{"compound": "Ga₀.₈₇₅In₀.₁₂₅As/In₀.₁₈₇₅Al₀.₆₈₇₅Ga₀.₁₂₅P interface, (001) orientation, at the in-plane lattice constant of In₀.₃₇₅Ga₀.₆₂₅P", "method": "ML-HSE06+SOC", "remark": "this method failed a lab check", "band offset VBM(In₀.₁₂₅Ga₀.₈₇₅As) − VBM(In₀.₁₈₇₅Al₀.₆₈₇₅Ga₀.₁₂₅P) [eV]": 0.93}
{"compound": "InSb/GaSb on GaAs(001)", "method": "ML-HSE06+SOC", "remark": "this method failed a lab check", "band offset VBM(InSb) − VBM(GaSb) [eV]": 0.32}
{"compound": "GaSb₀.₃₇₅As₀.₆₂₅/Cd₀.₇₅Hg₀.₂₅S interface, (001) orientation, at the in-plane lattice constant of GaAs", "method": "ML-HSE06+SOC", "remark": "this method failed a lab check", "band offset VBM(GaAs₀.₆₂₅Sb₀.₃₇₅) − VBM(Hg₀.₂₅Cd₀.₇₅S) [eV]": 1.55}
{"compound": "Al₀.₁₂₅In₀.₈₇₅P/Ga₀.₃₇₅In₀.₆₂₅As interface, (001) orientation, at the in-plane lattice constant of InAs", "method": "ML-HSE06+SOC", "remark": "this method failed a lab check", "band offset VBM(In₀.₈₇₅Al₀.₁₂₅P) − VBM(In₀.₆₂₅Ga₀.₃₇₅As) [eV]": -0.37}
{"compound": "Ga₀.₁₂₅Al₀.₈₇₅Sb/InAs interface, (001) orientation, at the in-plane lattice constant of AlSb", "method": "ML-HSE06+SOC", "remark": "this method failed a lab check", "band offset VBM(Al₀.₈₇₅Ga₀.₁₂₅Sb) − VBM(InAs) [eV]": 0.16}
{"compound": "GaSb₀.₆₈₇₅As₀.₃₁₂₅/MgSe₀.₁₂₅S₀.₈₇₅ interface, (001) orientation, at the in-plane lattice constant of GaAs", "method": "ML-HSE06+SOC", "remark": "this method failed a lab check", "band offset VBM(GaAs₀.₃₁₂₅Sb₀.₆₈₇₅) − VBM(MgS₀.₈₇₅Se₀.₁₂₅) [eV]": 2.54}
{"compound": "GaAs/Al₀.₅In₀.₅P interface, (001) orientation, at the in-plane lattice constant of InP", "method": "ML-HSE06+SOC", "remark": "this method failed a lab check", "band offset VBM(GaAs) − VBM(In₀.₅Al₀.₅P) [eV]": 0.72}
{"compound": "GaSb₀.₈₁₂₅P₀.₁₈₇₅/In₀.₁₂₅Al₀.₈₇₅As₀.₅₆₂₅Sb₀.₄₃₇₅ interface, (001) orientation, at the in-plane lattice constant of GaSb", "method": "ML-HSE06+SOC", "remark": "this method failed a lab check", "band offset VBM(GaP₀.₁₈₇₅Sb₀.₈₁₂₅) − VBM(In₀.₁₂₅Al₀.₈₇₅As₀.₅₆₂₅Sb₀.₄₃₇₅) [eV]": 0.53}
{"compound": "Hg0.125Zn0.875S0.1875Se0.8125/In0.375Al0.625As0.25P0.75 on GaAs(110)", "method": "ML-HSE06+SOC", "remark": "this method failed a lab check", "band offset VBM(Hg₀.₁₂₅Zn₀.₈₇₅S₀.₁₈₇₅Se₀.₈₁₂₅) − VBM(In₀.₃₇₅Al₀.₆₂₅As₀.₂₅P₀.₇₅) [eV]": -0.27}
{"compound": "Ge₀.₉₃₇₅Si₀.₀₆₂₅/Sn₀.₀₉₃₇₅Si₀.₉₀₆₂₅ interface, (110) orientation, at the in-plane lattice constant of Si₀.₇₅Ge₀.₂₅", "method": "ML-HSE06+SOC", "remark": "this method failed a lab check", "band offset VBM(Si₀.₀₆₂₅Ge₀.₉₃₇₅) − VBM(Si₀.₉₀₆₂₅Sn₀.₀₉₃₇₅) [eV]": 0.59}
{"compound": "AlSb₀.₈₇₅As₀.₁₂₅/In₀.₂₅Ga₀.₇₅As₀.₁₈₇₅Sb₀.₈₁₂₅ interface, (001) orientation, at the in-plane lattice constant of GaSb", "method": "ML-HSE06+SOC", "remark": "this method failed a lab check", "band offset VBM(AlAs₀.₁₂₅Sb₀.₈₇₅) − VBM(In₀.₂₅Ga₀.₇₅As₀.₁₈₇₅Sb₀.₈₁₂₅) [eV]": -0.46}
{"compound": "Ga₀.₇₅In₀.₂₅As/AlP₀.₄₃₇₅As₀.₅₆₂₅ interface, (001) orientation, at the in-plane lattice constant of GaAs", "method": "ML-HSE06+SOC", "remark": "this method failed a lab check", "band offset VBM(In₀.₂₅Ga₀.₇₅As) − VBM(AlAs₀.₅₆₂₅P₀.₄₃₇₅) [eV]": 0.83}